# Values estimated by a neural network

Calculations on aluminum fluoride in R-3c with ML-HSE06+D3 yield a predicted bandgap of 10.4 eV.

Calculations on amorphous ZnO–Ga<sub>2</sub>O<sub>3</sub>–SiO<sub>2</sub> (64.8 mol% ZnO, 13.6 mol% Ga<sub>2</sub>O<sub>3</sub>, 21.6 mol% SiO<sub>2</sub>) with ML-DFT-r2SCAN (remark: a learned potential made the glass) yield a static dielectric constant of 10.

Calculations on amorphous In<sub>2</sub>O<sub>3</sub>-ZnO-SnO<sub>2</sub> (molar ratio 66.7:16.7:16.7) with ML-r2SCAN+rVV10 (remark: a learned potential made the glass) yield a material density of 6.8 g/cm^3.

With ML-HSE06 with spin–orbit coupling, we obtain for the junction between In<sub>0.5625</sub>Ga<sub>0.4375</sub>P and In<sub>0.3125</sub>Al<sub>0.6875</sub>As<sub>0.9375</sub>P<sub>0.0625</sub>, strained to InP (110) (remark: this method failed a lab check) a band offset CBM(second layer) − CBM(first layer) of 0.5 eV.

Calculations on Mg<sub>5</sub>(TeO<sub>3</sub>)<sub>4</sub>Cl<sub>2</sub> in P2 with ML-r2SCAN+U+rVV10 yield an enthalpy of formation of -2.1 eV per atom.

Calculations on amorphous Nb<sub>2</sub>O<sub>5</sub>–BaO–La<sub>2</sub>O<sub>3</sub> (35.9 mol% Nb<sub>2</sub>O<sub>5</sub>, 43.8 mol% BaO, 20.3 mol% La<sub>2</sub>O<sub>3</sub>) with ML-r2SCAN+rVV10 (remark: a learned potential made the glass) yield a Young's modulus of 58 GPa.

Calculations on CaLuCuSeS2 in Cmcm with ML-r2SCAN+rVV10 (remark: without LO-TO splitting) yield a highest-frequency Γ mode without LO–TO splitting of 290 cm-1.

Calculations on the (110) surface of neodymium oxyselenide in C2/c (from the bulk band edges) with ML-DFT-HSE06 (remark: 4f levels left out) yield an ionization potential of 5.2 eV.

With ML-r2SCAN+rVV10 with HSE06 band edges, we obtain for C on Se's site in AgAlTeSe in I212121 (remark: further charges may be stable) an acceptor ionization energy (-/0) of 0.5 eV.

Calculations on Sr<sub>16</sub>Al<sub>24</sub>O<sub>49</sub>Se<sub>3</sub> in F-43m with ML-DFT-HSE06 yield a predicted bandgap of 3.6 eV.

Calculations on Co<sub>2</sub>Mn<sub>5</sub>S<sub>8</sub> in C2/m with ML-DFT-r2SCAN yield an enthalpy of formation of -0.9 eV per atom.

Calculations on WReAl<sub>2</sub>Ge<sub>2</sub> in P4mm with ML-DFT-r2SCAN yield a Drude plasma frequency of 3.2 eV.

With ML-DFT-r2SCAN, we obtain for SiO<sub>2</sub>/HfO<sub>2</sub> (amorphous, oxide dipole layer with Pm/Ho = 75/25) (remark: a learned potential made the glass; this method failed a lab check; the HfO2 is largely crystalline) a shift in threshold voltage of -0.50 V.

With ML-DFT-r2SCAN, we obtain for LiMn<sub>2</sub>Pt<sub>2</sub>La in Pmmm a bulk modulus B<sub>0</sub> of 92 GPa.

Calculations on a Be(0001) coating on TiN(110) with ML-r2SCAN+rVV10 (remark: this method failed a lab check) yield a W<sub>sep</sub> of 2.9 J m⁻².

Calculations on the junction between AlAs and Al<sub>0.25</sub>Ga<sub>0.75</sub>As<sub>0.9375</sub>P<sub>0.0625</sub>, strained to GaAs (001) with ML-HSE06 with spin–orbit coupling (remark: this method failed a lab check) yield a band offset CBM(second layer) − CBM(first layer) of 0.1 eV.

Calculations on amorphous Nb<sub>2</sub>O<sub>5</sub>–BaO (57.5 mol% Nb<sub>2</sub>O<sub>5</sub>, 42.5 mol% BaO) with ML-r2SCAN with HSE06's shift (remark: a learned potential made the glass; this method failed a lab check) yield a predicted Tauc gap energy E<sub>T</sub> of 4.4 eV.

Calculations on a neutral vacant germanium site (Va<sub>Ge</sub>) in LiLaGe<sub>2</sub> in C2/m (Ge-rich conditions) with ML-DFT-r2SCAN yield a formation enthalpy of 1.5 eV.

With ML-DFT-HSE06, we obtain for CuYTe<sub>2</sub> in P-42<sub>1</sub>m a predicted bandgap of 1.3 eV.

With ML-DFT-r2SCAN, we obtain for BaSrAlZn<sub>3</sub>Sn<sub>4</sub> in P-4m2 a shear modulus of 23 GPa.

Calculations on amorphous Si68Ta25La7 oxynitride with 19% N with ML-DFT-r2SCAN (remark: a learned potential made the glass) yield a formation energy per atom of -2.6 eV per atom.

Calculations on ML TiS<sub>3</sub> on a Ru(10-11) electrode with ML-r2SCAN+rVV10 with HSE06 band edges (remark: this method failed a lab check) yield a barrier height Φ<sub>Bn</sub> of 0.0 eV.

Calculations on Ca<sub>2</sub>CuGaO<sub>3</sub>Se in P4/nmm with ML-DFT-r2SCAN (remark: without LO-TO splitting) yield a highest-frequency Γ mode without LO–TO splitting of 682 cm-1.

Calculations on amorphous Al<sub>2</sub>O<sub>3</sub>-Y<sub>2</sub>O<sub>3</sub> (molar ratio 72:28) with ML-r2SCAN with HSE06's shift (remark: a learned potential made the glass; this method failed a lab check) yield a predicted Tauc gap energy E<sub>T</sub> of 5.8 eV.